Estimates for ideal, clean interfaces

| crystal | method | work of separation [J/m²] |
|---|---|---|
| lanthanum oxyselenide (011̄1) grown on cubic cadmium sulfide (110) | estimated r2SCAN+rVV10 | 0.77 |
| PrMg(110) grown on iridium(100) | estimated r2SCAN+rVV10 | 4.41 |
| zinc gallium selenide (100) grown on zinc aluminum selenide (100) | estimated r2SCAN+rVV10 | 1.33 |
| I-42d CuGaS2(110) on P21/m ZrSe3(001) | estimated r2SCAN+rVV10 | 0.38 |
| TaIr₃(100) grown on tantalum diboride (101̄2) | estimated r2SCAN+rVV10 | 5.17 |
| LuRh₂(111) grown on pentavanadium trisilicide (110) | estimated r2SCAN+rVV10 | 5.06 |
| TiAlN₂(001) [rock salt (100)] grown on Ti₈C₅(011̄2) | estimated r2SCAN+rVV10 | 4.9 |
| lanthanum copper oxysulfide (001) grown on neodymium disulfide (010) | estimated r2SCAN+rVV10 | 1.09 |